Output of a DFT surrogate for possibly hypothetical materials (not simulated directly)

When SrMg2CuIO8 (P312, #149) is calculated with ML-r2SCAN meta-GGA, the CBM effective mass is 14.2 m_0.
When bismuth incorporated on the silicon sublattice (Bi_Si) in SiGe (P63mc, #186) is calculated with ML-r2SCAN with HSE06 band edges (remark: further charges may be stable), the donor level (+1/0) above E_v is 0.52 eV.